ML-DFT (r2SCAN) predicts that Ge4OF6 (P212121) has a bulk modulus divided by modulus of rigidity of 1.56.
ML-r²SCAN+U gives Ga₂CrO₅ (C2/c) a bulk modulus divided by modulus of rigidity of 2.12.
ML-DFT (r2SCAN) predicts that BaMgAg2Zn (I-4m2) has a bulk modulus divided by modulus of rigidity of 3.30.
ML-DFT (r2SCAN) gives Li₁₂SmAlGe₁₀ (Cmcm) a bulk modulus divided by modulus of rigidity of 1.28.
ML-DFT (r2SCAN) gives Ca₅CoO₆ (C2/m) a bulk modulus divided by modulus of rigidity of 1.64.
ML-DFT (r2SCAN) gives Sc₂₆Sn₃Se₂S₃ (I4mm) a bulk modulus divided by modulus of rigidity of 1.67.
ML-DFT (r2SCAN) gives Nd₂W₄O₁₅ (P2₁/c) a bulk modulus divided by modulus of rigidity of 1.86.
ML-DFT (r2SCAN) predicts that KAg₂Se₂ (I4/mmm) has a bulk modulus divided by modulus of rigidity of 2.96.
ML-DFT (r2SCAN) gives La5Si3O (I4/mcm) a bulk modulus divided by modulus of rigidity of 1.94.
ML-DFT (r2SCAN) predicts that SBi3 (Pm-3m) has a bulk modulus divided by modulus of rigidity of 5.22.
ML-DFT (r2SCAN) predicts that Sr₈PdZn₂ (C2/m) has a bulk modulus divided by modulus of rigidity of 2.24.
ML-DFT (r2SCAN) predicts that Zn₂GaSbO₆ (R3) has a bulk modulus divided by modulus of rigidity of 2.25.
ML-DFT (r2SCAN) predicts that InZnCd (Pnma) has a bulk modulus divided by modulus of rigidity of 3.18.
ML-r²SCAN+U gives ZnSc2CrO6 (P1) a bulk modulus divided by modulus of rigidity of 2.58.
ML-DFT (r2SCAN) predicts that Ca₂Al₃AgZn₄ (P4̄m2) has a bulk modulus divided by modulus of rigidity of 2.63.
ML-r²SCAN+rVV10 predicts that Tm₂BiSbSe₃S₃ (P1̄) has a bulk modulus divided by modulus of rigidity of 1.71.
ML-DFT (r2SCAN) gives Ti₁₅Cu₃Bi₄B₈ (Cmm2) a bulk modulus divided by modulus of rigidity of 1.64.
ML-r²SCAN+U predicts that Nb₉WO₂₅ (C2) has a bulk modulus divided by modulus of rigidity of 2.56.
ML-r²SCAN+U gives Cu₃Dy₄V₆O₂₄ (P1) a bulk modulus divided by modulus of rigidity of 2.31.
ML-DFT (r2SCAN) gives BaAg₃Cu₂ (P6/mmm) a bulk modulus divided by modulus of rigidity of 3.21.
ML-DFT (r2SCAN) predicts that hexagonal gadolinium(III) hydride (P3̄c1) has a bulk modulus divided by modulus of rigidity of 1.45.
ML-DFT (r2SCAN) predicts that Sc₂RhSn₃ (P6₃/mmc) has a bulk modulus divided by modulus of rigidity of 2.97.
ML-DFT (r2SCAN) predicts that SrMgTi3Mn3N (Fm-3m) has a bulk modulus divided by modulus of rigidity of 1.42.
ML-r²SCAN+rVV10 predicts that rubidium perchlorate (P3̄m1) has a bulk modulus divided by modulus of rigidity of 2.15.
ML-DFT (r2SCAN) predicts that VPdWMo (F4̄3m) has a bulk modulus divided by modulus of rigidity of 2.73.
ML-r²SCAN+rVV10 predicts that Y3PSe2 (C2/m) has a bulk modulus divided by modulus of rigidity of 1.63.
ML-DFT (r2SCAN) predicts that YInRu (I4₁md) has a bulk modulus divided by modulus of rigidity of 2.43.
ML-DFT (r2SCAN) gives Sr₄FeGa₁₂ (Im3̄m) a bulk modulus divided by modulus of rigidity of 1.57.
ML-DFT (r2SCAN) predicts that Ca₈Rh₂Sn (C2/m) has a bulk modulus divided by modulus of rigidity of 2.17.
ML-r²SCAN+rVV10 predicts that B₁₂H₉Cl₂N₃Ge (Cc) has a bulk modulus divided by modulus of rigidity of 1.96.
ML-DFT (r2SCAN) predicts that Y₅Pt₂Hg (I4/mcm) has a bulk modulus divided by modulus of rigidity of 3.89.
ML-DFT (r2SCAN) predicts that SrCa₃Mg₂Ge₃ (P4̄2m) has a bulk modulus divided by modulus of rigidity of 1.27.